Estimates from a network trained on simulations for possibly hypothetical materials:

Task: estimate the ML-r²SCAN result for VHf5Al2 (No. 115).
Answer: electrical resistivity times electron mean free path (ρ·λ) for transport along the best axis 18.9 ×10⁻¹⁶ Ω m²

Q: What does ML-r2SCAN + SOC give for Mg3(AsS4)2 (No. 14)?
A: The conduction-band spin splitting is 0.0 meV.

Q: What does ML-r²SCAN give for WGaAl2 (No. 65)?
A: The unscreened plasma energy (minimum over polarisation directions) is 4.01 eV.

Q: What does ML-HSE give for Lu2O2(SeO4) (No. 142)?
A: The double refraction is 0.029.

Q: What does ML-r²SCAN give for Mn3CrTe5Rh6Se12 (No. 166)?
A: The hydrostatic bulk modulus is 62 GPa.

Task: estimate the ML-r²SCAN result for Mg6Sr8Cu (R-3).
Answer: max. atomic-sphere spin moment ms 0.13 Bohr magnetons

Task: estimate the ML-r²SCAN result for Cu3Zn2Al (No. 65).
Answer: dip position in the reflection spectrum 648 nm

Q: What does ML-r2SCAN + SOC give for KCaPbBr5 (No. 15)?
A: The conduction-band spin splitting is 0.0 meV.

Q: What does ML-r2SCAN+U give for Cs2AgRh3F12 (No. 8)?
A: The DFT+SOC formation energy is -2.08 eV atom⁻¹.

Task: estimate the ML-HSE result for LaYBr2Cl4 (No. 5).
Answer: estimated direct gap Eg^dir 5.57 eV

Task: estimate the ML-r²SCAN result for Fe17Al2 (No. 166).
Answer: ε2 at 0.75 eV excluding the intraband (Drude) term 41.9

Q: What does ML-r2SCAN+rVV10 give for ordered Sc4C2SI0.5Br0.5Cl (No. 2)?
A: The E_coh per atom is 5.79 eV atom⁻¹.